Machine-learning estimates for possibly hypothetical materials.

compound & space group & case & functional & remark & (0/−) acceptor level above the valence band [eV] \\
\hline
strontium thiocyanate (Sr(SCN)$_2$) & C2/c, no. 15 & interstitial hydrogen atom & ML-DFT-HSE06 & further charges may be stable & 2.7 \\
Ca$_2$Ga$_6$MgS$_8$Se$_4$ & C2/m, no. 12 & nitrogen at the selenium position & ML-DFT-HSE06 & further charges may be stable & 0.6 \\
AsCuKO$_4$ & I-4, no. 82 & fluorine at the oxygen position & ML-DFT-HSE06 & further charges may be stable & 2.5 \\
Bi$_2$MgSe$_4$ & R-3m, no. 166 & nitrogen at the selenium position & ML-r²SCAN+rVV10 with HSE06 band edges & further charges may be stable & 0.0 \\
copper cadmium germanium selenide (Cu$_2$CdGeSe$_4$) & I-42m, no. 121 & arsenic at the selenium position & ML-DFT-HSE06 & further charges may be stable & 0.4 \\
Ba3(BO3)As & P63/mmc & Hf on As's site & ML-r²SCAN with HSE06 band edges & further charges may be stable & 1.8 \\
Zn3InAlN4 & Pna21 & Cr on Zn's site & ML-DFT-HSE06 & further charges may be stable & 2.1 \\
Be$_2$MgS$_3$ & Cc, no. 9 & nickel at the beryllium position & ML-r²SCAN with HSE06 band edges & further charges may be stable & 2.8 \\
ordered Cd$_{0.5}$Zn$_{0.5}$Te & R3m, no. 160 & lithium at the zinc position & ML-DD-RSH-CAM & further charges may be stable & 0.0 \\
VCuAl2S4 & I-42m & N on S's site & ML-r²SCAN with HSE06 band edges & further charges may be stable & 0.8 \\
SmSiBO5 & P31, no. 144 & missing silicon atom & ML-DFT-HSE06 & further charges may be stable; 4f levels left out & 2.3 \\
B$_2$MnO$_6$Zn & R-3, no. 148 & boron antisite on the manganese site & ML-r²SCAN with HSE06 band edges & further charges may be stable & 1.2 \\
Pr$_2$S$_5$Th & Pnma, no. 62 & holmium at the thorium position & ML-DFT-HSE06 & further charges may be stable; 4f levels left out & 0.1 \\
B$_2$S$_4$Sr & Pbcn, no. 60 & chlorine at the sulfur position & ML-r²SCAN with HSE06 band edges & further charges may be stable & 3.2 \\
hafnium(IV) nitride (Hf$_3$N$_4$) & Pnma, no. 62 & tantalum at the hafnium position & ML-DFT-HSE06 & further charges may be stable & 2.4 \\
In4As3P & P-43m & C on P's site & ML-r²SCAN+rVV10 with HSE06 band edges & further charges may be stable & 0.0 \\
Cu2MgSnSe3S & Cm & Cu vacancy & ML-DFT-HSE06 & further charges may be stable & 0.1 \\
NaO$_4$RbW & Cc, no. 9 & vacant sodium site & ML-r²SCAN with HSE06 band edges & further charges may be stable & 1.7 \\
Mg4Nb2O9 & P-3c1 & N on O's site & ML-r²SCAN with HSE06 band edges & further charges may be stable & 2.1 \\
Ba2MgSi2O7 & C2/c & K on Ba's site & ML-DFT-HSE06 & further charges may be stable & 0.7 \\
calcium peroxide (CaO$_2$) & C2/c, no. 15 & chlorine at the oxygen position & ML-DFT-HSE06 & further charges may be stable & 2.2 \\
calcium indium sulfide (CaIn$_2$S$_4$) & Cccm, no. 66 & lithium at the calcium position & ML-DD-RSH-CAM & further charges may be stable & 0.6 \\
Ag$_3$LiSe$_2$ & I4$_1$32, no. 214 & vacant lithium site & ML-r²SCAN with HSE06 band edges & further charges may be stable & 0.0 \\
ordered Zr$_{0.5}$Ti$_{0.5}$O$_2$ & I4$_1$/a, no. 88 & niobium at the zirconium position & ML-DFT-HSE06 & further charges may be stable & 4.6 \\
beta-thallium tellurite & - & nitrogen at the tellurium position & ML-r²SCAN+rVV10 with HSE06 band edges & further charges may be stable & 1.2 \\
Li4Ca2MgSi2N6 & C2/m & Eu on Ca's site & ML-r²SCAN with HSE06 band edges & further charges may be stable & 4.5 \\
AgBiCl$_2$Se & Cmcm, no. 63 & silver antisite on the bismuth site & ML-r²SCAN with HSE06 band edges & further charges may be stable & 0.0 \\
Mg4HgCd4S9 & P3m1 & Mg on Hg's site & ML-r²SCAN with HSE06 band edges & further charges may be stable & 2.6 \\
gallium fluoride (GaF$_3$) & P4/nmm, no. 129 & gallium interstitial & ML-DD-RSH-CAM & further charges may be stable & 9.3 \\
strontium pyrovanadate (Sr$_2$V$_2$O$_7$) & C2/m, no. 12 & interstitial hydrogen atom & ML-r²SCAN with HSE06 band edges & further charges may be stable & 4.5 \\
AlO$_6$Y$_3$ & Cmc2$_1$, no. 36 & magnesium at the yttrium position & ML-r²SCAN with HSE06 band edges & further charges may be stable & 1.4 \\
As$_{14}$In$_6$SnSr$_{10}$ & C2/c, no. 15 & chromium at the indium position & ML-r²SCAN+rVV10 with HSE06 band edges & further charges may be stable & 0.6 \\